crystal, symmetry, theory, formation energy from the elements [eV atom⁻¹]
Cr₅W₄V, P4/mmm, ML-r²SCAN, 0.1